- rhombohedral MoS2(0001) grown on hexagonal CaP(10-10), fit 2: ML-r2SCAN+rVV10 (remark: this method failed a lab check) work of separation 0.7 J/m²
- I4/mmm WSi2(001) on P63/mmc WSe2(0001): ML-r2SCAN+rVV10 (remark: this method failed a lab check) work of separation 0.5 J/m²
- hexagonal Re(10-11) grown on orthorhombic GeF2(101): ML-r2SCAN+rVV10 (remark: this method failed a lab check) work of separation 1.6 J/m²
- tetragonal MgF2(110) grown on monoclinic Bi2Se3O10(100): ML-r2SCAN+rVV10 (remark: this method failed a lab check) work of separation 0.5 J/m²
- orthorhombic Nb2B3(010) grown on Na2SnS2(001) [Immm]: ML-r2SCAN+rVV10 (remark: this method failed a lab check) work of separation 1.6 J/m²
- Fm-3m YP(100) on R-3m Al4C3(0001), fit 2: ML-r2SCAN+rVV10 (remark: this method failed a lab check) work of separation 0.8 J/m²
- cubic Ge(111) grown on t-HfO2(100): ML-r2SCAN+rVV10 (remark: this method failed a lab check) work of separation 1.1 J/m²
- Fm-3m NaBr(100) on I4/mmm Ca2ZnN2(001): ML-r2SCAN+rVV10 (remark: this method failed a lab check) work of separation 0.4 J/m²